Approximate values from a learned model for possibly hypothetical materials.

We ran ML-r2SCAN on ZnGaBO4 (R3) and found that its predicted band gap is 3.74 eV.

We ran ML-r2SCAN on Ir3Ni (P-6m2) and found that its shear modulus is 149 GPa.

When Tl2W3O12 (Pbcn) is calculated with ML-r2SCAN, the hole mass is 5.7 m_e.

When Ba3V4P6O24 (P2_1) is calculated with ML-r2SCAN+U and HSE06, the static dielectric constant is 9.7.

We ran ML-r2SCAN+U on Mn2CoO6 (P4_2/mnm) and found that its shear modulus is 127 GPa.

We ran ML-r2SCAN on Ba4BeAl7O27B8F (R3) (remark: without LO-TO splitting) and found that its highest zone-center phonon frequency is 1381 cm-1.

When AuIr on amorphous Al2O3 with 7 O/nm² between them is calculated with ML-r2SCAN (remark: a learned potential made the glass; this method failed a lab check), the effective work function is 6.43 eV.

We ran ML-r2SCAN on the NiMn21Ti2C10(0 1 0) surface (Cmcm) and found that its surface energy is 1.88 J/m2.

We ran ML-HSE06 on the Bi4HgSnMgTe2S8(2 0 -1) surface (Cm) (from the bulk band edges) and found that its ionization energy is 5.81 eV.

We ran ML-r2SCAN+rVV10 on the (111) surface of Dy2Cu2Sn (Cmmm) and found that its surface energy is 1.33 J/m2.

We ran ML-r2SCAN+rVV10 with HSE06 band edges on Fddd TiGe2(111) on Pmc21 AlInN2(100) [wurtzite (11-20)] (remark: this method failed a lab check) and found that its electron barrier is 0.46 eV.

We ran ML-r2SCAN on Ti3SnO8 (P-4m2) and found that its shear modulus is 52 GPa.

We ran ML-r2SCAN+rVV10 on AuCs4H2Cl (P2/m) and found that its formation energy is -0.74 eV/atom.

We ran ML-HSE06+SOC on the ZnSe–CdSe heterointerface, pseudomorphic on Cd0.75Mg0.25Se(110) (remark: this method failed a lab check) and found that its electron barrier from the first layer into the second is -0.25 eV.

We ran ML-r2SCAN on the BaP2O6(1 0 0) surface (P2_1/c) (from the bulk band edges) and found that its ionization energy is 7.31 eV.

When NiBi2Ta2O9 (P21) is calculated with ML-G0W0 with spin-orbit coupling, the predicted band gap is 3.70 eV.